Estimates, from a fitted model

For each compound: ML-estimated elastic constant C11 [GPa]; ML-estimated heat of formation [eV/atom]
YGe3 (P63/mmc): 120 -0.53